Surrogate-model predictions for materials that may not exist (not calculations).

At the ML-r2SCAN+rVV10 level, Pd2Cu2H (#123) shows a formation energy of -0.1 eV per atom. At the ML-r2SCAN level, ScHf2Ni2PtSnBiTe (Imm2) shows an estimated band gap of 0.5 eV. According to ML-HSE06+SOC, the AlxGa1−xSb (x = 0.375)/InxGa1−xAs (x = 0.8125) interface, pseudomorphic on GaSb(001) (remark: this method failed a lab check) has a hole barrier from the first layer into the second of 0.4 eV. At the ML-r2SCAN level, Y4Sc4AsP7O32 (#8) shows an electronic permittivity of 3.1. At the ML-r2SCAN level, a film of TaNi2Ga on AlN(000-1) shows an interface energy of 2.2 J/m². According to ML-r2SCAN, BaAgOF (#129) has an electronic permittivity of 3.9. According to ML-r2SCAN+rVV10, Pna21 BeSiN2(010) with a P42/mnm ZnF2(110) overlayer (remark: this method failed a lab check) has a work of separation of 1.8 J/m². According to ML-r2SCAN+rVV10 with HSE06 band edges, 1L-GaSe contacted by Ti3C2Cl2 (remark: this method failed a lab check) has an electron barrier of 1.2 eV.